| crystal | space group | case | theory | remark | charge-state transition level (-1/0) referenced to the VBM [eV] |
|---|---|---|---|---|---|
| AlZn2CuS4 | I-42m | Ni at the Zn position (Ni(Zn)) | ML-r2SCAN with HSE06 band edges | further charges may be stable | 1.99 |
| AgGaS2 | P42/mbc | S vacancy | ML-hybrid DFT (HSE06) | further charges may be stable | 1.69 |
| BiSrO2Br | Cmcm | N at the O position (N(O)) | ML-r2SCAN with HSE06 band edges | further charges may be stable | 1.55 |
| CuY3GeTe7 | P63 | N at the Te position (N(Te)) | ML-DD-RSH-CAM | further charges may be stable | 0.07 |
| MgBa2Si2O7 | P-421m | Co at the Si position (Co(Si)) | ML-hybrid DFT (HSE06) | further charges may be stable | 2.30 |
| AlPSeS3 | P1 | P-site vacancy (V(P)) | ML-r2SCAN+rVV10 with HSE06 band edges | further charges may be stable | 1.73 |
| WLa2O6 | P212121 | P at the W position (P(W)) | ML-r2SCAN with HSE06 band edges | further charges may be stable | 1.41 |
| hexagonal Ag₂F₆Hf | P6̄2m | Ru replacing F | ML-hybrid DFT (HSE06) | further charges may be stable | 2.87 |
| Zr3GeO8 | I-42m | Al at the Zr position (Al(Zr)) | ML-hybrid DFT (HSE06) | further charges may be stable | 0.78 |
| ZnCdS2 | P-4m2 | Li at the Cd position (Li(Cd)) | ML-r2SCAN with HSE06 band edges | further charges may be stable | 0.25 |
| PrOBr | P4/nmm | Co at the O position (Co(O)) | ML-DD-RSH-CAM | further charges may be stable; 4f levels left out | 4.53 |
| SrZr(PO4)2 | P-1 | Co on Zr's site | ML-hybrid DFT (HSE06) | further charges may be stable | 1.04 |
| YTbBa6Te6Se15 | R-3 | Y-site vacancy (V(Y)) | ML-r2SCAN+rVV10 with HSE06 band edges | further charges may be stable; 4f levels left out | 0.43 |
| NiSeO2 | P1 | Pd at the Se position (Pd(Se)) | ML-hybrid DFT (HSE06) | further charges may be stable | 1.25 |
| LiMg2AlSe4 | Cm | Li on Mg's site | ML-r2SCAN+rVV10 with HSE06 band edges | further charges may be stable | 1.03 |
| Sn3Ag3Ge2P6 | I-43m | P-site vacancy (V(P)) | ML-hybrid DFT (HSE06) | further charges may be stable | 0.07 |
| Al3CuAs2Se2 | P-4m2 | N at the Se position (N(Se)) | ML-hybrid DFT (HSE06) | further charges may be stable | 0.42 |
| SbO5As | P212121 | P at the As position (P(As)) | ML-hybrid DFT (HSE06) | further charges may be stable | 3.82 |
| BaP10 | Cmc21 | Si at the P position (Si(P)) | ML-r2SCAN with HSE06 band edges | further charges may be stable | 0.91 |
| Li3GaF6 | R-3m | interstitial F | ML-hybrid DFT (HSE06) | further charges may be stable | 3.09 |
| orthorhombic ZrPbO3 | - | Bi at the Pb position (Bi(Pb)) | ML-r2SCAN with HSE06 band edges | further charges may be stable | 3.32 |
| Ag3NSeO3 | R3c | S at the N position (S(N)) | ML-hybrid DFT (HSE06) | further charges may be stable | 1.29 |
| FeAlLu2O6 | Pnma | Mg at the Fe position (Mg(Fe)) | ML-r2SCAN with HSE06 band edges | further charges may be stable | 0.91 |
| GaBi25O39 | P1 | N at the O position (N(O)) | ML-r2SCAN with HSE06 band edges | further charges may be stable | 0.96 |